Learned estimates of DFT results for possibly hypothetical materials:

We ran ML-r2SCAN+U on Fr₂AgF₅ (P4/mmm) and found that its in-plane (ab) electron effective mass is 5.3 m_0.

We ran ML-r2SCAN+rVV10 on HfSn₆S₈ (P31c) and found that its in-plane (ab) electron effective mass is 0.71 m_0.

When AgGaO₂ (P6₃/mmc) is calculated with ML-r2SCAN, the in-plane (ab) electron effective mass is 0.38 m_0.

We ran ML-r2SCAN on Ca₃Sc₂O₅Po (P4/mmm) and found that its in-plane (ab) electron effective mass is 0.59 m_0.

We ran ML-r2SCAN+U on Ca₆GaFe₂Sb₃O₁₈ (R3) and found that its in-plane (ab) electron effective mass is 10.0 m_0.

When ordered Zn₀.₅Cd₀.₅SnSb₂ (I4̄2d) is calculated with ML-r2SCAN+rVV10, the in-plane (ab) electron effective mass is 0.036 m_0.

When Tc2I3F3 (P-62m) is calculated with ML-r2SCAN+rVV10, the in-plane (ab) electron effective mass is 5.5 m_0.

When AgCaScCl₆ (P3̄1c) is calculated with ML-r2SCAN+rVV10, the in-plane (ab) electron effective mass is 3.8 m_0.

We ran ML-r2SCAN+rVV10 on Gd2SiI2 (R-3m) and found that its in-plane (ab) electron effective mass is 0.284 m_0.

We ran ML-r2SCAN+rVV10 on Cs₂RbMg₂H₇ (I4/mmm) and found that its in-plane (ab) electron effective mass is 0.48 m_0.

When Rb₂RhCuH₆ (P3̄m1) is calculated with ML-r2SCAN, the in-plane (ab) electron effective mass is 1.45 m_0.

When CsSrScBr₆ (P3̄1c) is calculated with ML-r2SCAN+rVV10, the in-plane (ab) electron effective mass is 25.4 m_0.

When Tl₃Mg₂ZnF₉ (P3̄m1) is calculated with ML-r2SCAN, the in-plane (ab) electron effective mass is 0.55 m_0.

When CoP₆Sb₃O₂₄ (R3) is calculated with ML-r2SCAN+U, the in-plane (ab) electron effective mass is 35 m_0.

When KRbCo2Se4 (P-6m2) is calculated with ML-r2SCAN, the in-plane (ab) electron effective mass is 0.60 m_0.

When Tl₉SmTe₆ (I4/m) is calculated with ML-r2SCAN+rVV10, the in-plane (ab) electron effective mass is 0.29 m_0.

We ran ML-r2SCAN on RbLiZnO₂ (I4̄m2) and found that its in-plane (ab) electron effective mass is 0.38 m_0.

We ran ML-r2SCAN+U on Sc₄W₂O₉ (P3̄c1) and found that its in-plane (ab) electron effective mass is 3.5 m_0.

When Np₂H₂TeSe (P3̄m1) is calculated with ML-r2SCAN, the in-plane (ab) electron effective mass is 0.46 m_0.

We ran ML-r2SCAN+rVV10 on ordered Cs₀.₈Rb₀.₂H (R3̄m) and found that its in-plane (ab) electron effective mass is 0.55 m_0.

We ran ML-r2SCAN on TaBO₄ (I4̄) and found that its in-plane (ab) electron effective mass is 2.70 m_0.

When CaSnAs(PO4)3 (P3m1) is calculated with ML-r2SCAN, the in-plane (ab) electron effective mass is 0.64 m_0.

When B₂WO₆ (P3̄1m) is calculated with ML-r2SCAN, the in-plane (ab) electron effective mass is 0.91 m_0.

We ran ML-r2SCAN+rVV10 on K2CdSiTe4 (I-42m) and found that its in-plane (ab) electron effective mass is 0.36 m_0.